Surrogate-model predictions

At the ML-r2SCAN+rVV10 level, rhombohedral double perovskite Ba2BiSbO6(10-14) covered by cubic NiAl(110) (remark: this method failed a lab check: work of separation) shows a work of separation W_sep of 1.58 J m⁻².
According to ML-r2SCAN+rVV10, tetragonal CuAu(001) covered by Mn5Si3-type Y5Si3(0001) has a work of separation W_sep of 3.41 J m⁻².
According to ML-r2SCAN+rVV10, orthorhombic CaAg(001) covered by orthorhombic CaTi2O4(021) has a work of separation W_sep of 2.08 J m⁻².
At the ML-r2SCAN+rVV10 level, rhombohedral RbNdO2(10-14) covered by TiSi2(010) [Cmcm] (remark: this method failed a lab check: work of separation) shows a work of separation W_sep of 1.08 J m⁻².